Machine-learning estimates, not calculations

Task: estimate the estimated r2SCAN result for Si migration by the interstitial mechanism in BAs in F-43m (zinc-blende, charge +1).
Answer: long-range migration barrier 1.51 eV